formula	space group	functional	bulk modulus −V(∂P/∂V) [GPa]
Pd5Rh7	Cmmm, no. 65	ML-DFT (r2SCAN)	226
Zr2Sc3Nb6Fe9Au8	P4/mmm, no. 123	ML-DFT (r2SCAN)	147
NiGa2Pt5	I4/mmm, no. 139	ML-DFT (r2SCAN)	230
Ba4NpUNb4O20	Amm2, no. 38	ML-DFT (r2SCAN)	99
WBi2	Cmc21	ML-DFT (r2SCAN)	49
RbCoH4V4O14	P-1	ML-r2SCAN+U+rVV10	32
Y2Ni3Sn2	R3m, no. 160	ML-DFT (r2SCAN)	100
MgIr2Bi	I4/mmm	ML-DFT (r2SCAN)	149
ScW2N5	P-3	ML-DFT (r2SCAN)	115
Ca2CuZn	Amm2, no. 38	ML-DFT (r2SCAN)	36
Sr3Si5Ag6Se3S14	P-1, no. 2	ML-r2SCAN+rVV10	39
CaLa2Se2S2	P1, no. 1	ML-DFT (r2SCAN)	58
BaYMnGa3Cu3	R3m, no. 160	ML-DFT (r2SCAN)	65
NdCoAl4	Pmma, no. 51	ML-DFT (r2SCAN)	97
Sc10CoRh	F-43m, no. 216	ML-DFT (r2SCAN)	68
HfPtBi	F-43m, no. 216	ML-DFT (r2SCAN)	130
Y7Ni2Zn	P4/mbm, no. 127	ML-DFT (r2SCAN)	55
ZrPt3Si4	P6_3/m, no. 176	ML-DFT (r2SCAN)	181
Ti6NbCu4Ge4	P-62m, no. 189	ML-DFT (r2SCAN)	147
CaZnS2	Pna2_1, no. 33	ML-r2SCAN+rVV10	51
Ra2BiSnO6	R3, no. 146	ML-DFT (r2SCAN)	115
Y3PdZn2	P-3m1, no. 164	ML-DFT (r2SCAN)	75
Mo5As6	P6_3/mcm, no. 193	ML-DFT (r2SCAN)	156
ZrNb2Al4	I4/mmm, no. 139	ML-DFT (r2SCAN)	138
Ti4ZnAlC2	P-6m2	ML-DFT (r2SCAN)	136
CrV2Te4	C2/m	ML-DFT (r2SCAN)	53
SrGaSi	P-6m2, no. 187	ML-DFT (r2SCAN)	56
SrWSCl5	P-42m, no. 111	ML-DFT (r2SCAN)	21
Al5OSb4	Immm, no. 71	ML-DFT (r2SCAN)	59
P5Se8	F-43m, no. 216	ML-r2SCAN+rVV10	32
Ni9Sn2Te2Pt3	Cc, no. 9	ML-DFT (r2SCAN)	138
Y2WCrSi2C	Cm, no. 8	ML-DFT (r2SCAN)	133